## Pd(100)/SnO monolayer contact
ML-r²SCAN+rVV10 with HSE06 band edges results
remark: this method failed a lab check
Φ$_{Bn}$: 2.08 eV

## NbC(100)/Bi$_2$Se$_3$ monolayer contact
ML-r²SCAN+rVV10 with HSE06 band edges results
remark: this method failed a lab check
Φ$_{Bn}$: -0.89 eV

## IrTe$_2$/GeS monolayer contact
ML-r²SCAN+rVV10 with HSE06 band edges results
remark: this method failed a lab check
Φ$_{Bn}$: 1.69 eV

## Mo(100)/MoSSe monolayer (S side down) contact
ML-r²SCAN+rVV10 with HSE06 band edges results
remark: this method failed a lab check
Φ$_{Bn}$: 0.71 eV

## TaC(100)/antimonene monolayer contact
ML-r²SCAN+rVV10 with HSE06 band edges results
remark: this method failed a lab check
Φ$_{Bn}$: 0.45 eV

## Pt(110)/ZrS$_3$ monolayer contact
ML-r²SCAN+rVV10 with HSE06 band edges results
remark: this method failed a lab check
Φ$_{Bn}$: 0.35 eV

## Os(0001)/PdSe$_2$ monolayer contact
ML-r²SCAN+rVV10 with HSE06 band edges results
remark: this method failed a lab check
Φ$_{Bn}$: 1.10 eV

## PtTe/ZrNCl monolayer contact
ML-r²SCAN+rVV10 with HSE06 band edges results
remark: this method failed a lab check
Φ$_{Bn}$: 0.29 eV

## PdBi$_2$/SnSe monolayer contact
ML-r²SCAN+rVV10 with HSE06 band edges results
remark: this method failed a lab check
Φ$_{Bn}$: 0.60 eV

## Pb(111)/InSe monolayer contact
ML-r²SCAN+rVV10 with HSE06 band edges results
remark: this method failed a lab check
Φ$_{Bn}$: 0.09 eV

## V(110)/PtSe$_2$ monolayer contact
ML-r²SCAN+rVV10 with HSE06 band edges results
remark: this method failed a lab check
Φ$_{Bn}$: 1.48 eV

## Ta$_2$Se/MoSSe monolayer (Se side down) contact
ML-r²SCAN+rVV10 with HSE06 band edges results
remark: this method failed a lab check
Φ$_{Bn}$: 0.41 eV

## Os(10$\bar{1}$0)/BiOCl monolayer contact
ML-r²SCAN+rVV10 with HSE06 band edges results
remark: this method failed a lab check
Φ$_{Bn}$: -0.22 eV

## Sc(10$\bar{1}$0)/SnSe monolayer contact
ML-r²SCAN+rVV10 with HSE06 band edges results
remark: this method failed a lab check
Φ$_{Bn}$: 0.60 eV

## monolayer antimonene on Au(110)
ML-r²SCAN+rVV10 with HSE06 band edges results
remark: this method failed a lab check
Φ$_{Bn}$: 0.73 eV

## monolayer SnS on W(111)
ML-r²SCAN+rVV10 with HSE06 band edges results
remark: this method failed a lab check
Φ$_{Bn}$: 0.83 eV